# Predictions of a model fitted to DFT for real and hypothetical materials (not first-principles results)

| formula | space group | case | method | remark | result |
|---|---|---|---|---|---|
| SrLu2Hf4 | Pm-3m | - | ML-DFT (PBEsol) | - | bulk modulus 58 GPa |
| In2Ti6Si2O(VO4)12 | R-3, rhombohedral | - | ML-hybrid DFT (HSE06) | - | estimated band gap 3.77 eV |
| Sc15AgMo6Pt2 | Immm | (010) surface | ML-RPBE | - | adsorption energy of N by RPBE -2.66 eV |
| amorphous Hf45Si35Al20 oxide | - | - | ML-r²SCAN+rVV10 | a learned potential made the glass | density 5.72 g/cm³ |
| LaDy3Cr4O12 | Pm, monoclinic | - | ML-r²SCAN+U | - | mean electron effective mass 2.04 electron masses |
| glassy Te82Ge18 | - | - | ML-r²SCAN+D3 | a learned potential made the glass | estimated gap without tail states 0.92 eV |
| TiO(SeO4) | Pnma | - | ML-r²SCAN+U and HSE06 | - | static dielectric constant 16.5 |
| Ca16NiS15 | Im-3m, cubic | (211) slab | ML-DFT (r2SCAN) | - | ionization potential 3.59 eV |
| V2RhNb2 | I4/mmm | - | ML-DFT (r2SCAN) | - | bulk modulus 207 GPa |
| Tl3Mo2O6F3 | P63/mmc, hexagonal | - | ML-DFT (r2SCAN) | - | mean electron effective mass 3.6 electron masses |
| Ir5GaGe | P4/mmm, tetragonal | - | ML-DFT (r2SCAN) | - | estimated band gap 0.00 eV |
| Ra2HfTaS6 | R-3m, rhombohedral | - | ML-hybrid DFT (HSE06) | - | estimated band gap 0.00 eV |
| BaCa2As2 | P-3m1, trigonal | at a temperature of 300 K | ML-r²SCAN+rVV10 | - | isotopically pure lattice thermal conductivity 3.8 W/(m K) |
| Cs2SiSe3 | C2/m, monoclinic | - | ML-hybrid DFT (HSE06) | - | electronic permittivity 3.66 |
| Fm-3m Ca(111) on I-42d SiO2(001) | - | - | ML-r²SCAN+rVV10 | this method failed a lab check | work of separation 2.98 J/m² |
| K2Zn(NH2)4 | P-1 | - | ML-DFT (r2SCAN) | - | estimated band gap 2.59 eV |
| amorphous Si78Mg11Al11 oxide | - | - | ML-DFT (r2SCAN) | a learned potential made the glass | estimated gap with tail states 4.73 eV |
| glassy MgO–TiO2–SiO2 (65 mol% MgO, 29 mol% TiO2, 6 mol% SiO2) | - | - | ML-DFT (r2SCAN) | a learned potential made the glass | static dielectric constant 14.2 |
| I4/mmm Y2BiO2(101) on P63/mmc MoSe2(0001), fit 2 | - | - | ML-r²SCAN+rVV10 | this method failed a lab check | work of separation 0.59 J/m² |
| Gd3GeO5N | Cmc21, orthorhombic | neutral O vacancy, O-rich chemical potentials | ML-DFT (r2SCAN) | - | formation energy 4.31 eV |
| Zr3Te | I-4, tetragonal | - | ML-DFT (r2SCAN) | - | formation energy -0.55 eV per atom |
| Zn2GeSiAs4 | I-4, tetragonal | substitutional P on the Si site | ML-r²SCAN with HSE06 band edges | further charges may be stable | transition level above valence band (+1/0) 1.18 eV |
| TaMo | Fd-3m, cubic | (110) slab | ML-DFT (r2SCAN) | - | work function 4.66 eV |
| ZrSi/c-BN(001) Schottky junction | - | - | ML-DFT (r2SCAN) | - | interface energy 3.04 J/m² |